Predictions of a model fitted to DFT for known or invented materials.

Calculations on bromine at the sulfur position in rhombohedral CaSi₃S₂ (R-3m) with ML-HSE (remark: further charges may be stable) yield a (+1/0) donor level above the valence band of 1.25 eV.
Calculations on tetragonal LiBr (lithium bromide) (P4/nmm) with ML-DD-RSH-CAM with spin-orbit coupling yield an estimated band-gap energy of 7.64 eV.
Calculations on the (100) surface of Ir2InB2 (P4/mnc) with ML-r²SCAN yield a work function of 4.53 eV.
With ML-r²SCAN with HSE06 band edges, we obtain for a radium-on-zinc antisite defect in triclinic RaZn₂(AsO₄)₂ (P-1) (at the defect's most favorable μ limit) (remark: further charges may be stable) a formation energy (EF = Eg/2) of 2.03 eV.